BaUCeS6 in P-31c, #163 by ML-r2SCAN+rVV10 -> hole eff. mass 2.23 m₀
Mg2AuZn3 in R-3m, #166 by ML-r²SCAN -> formation energy from the elements -0.30 eV/atom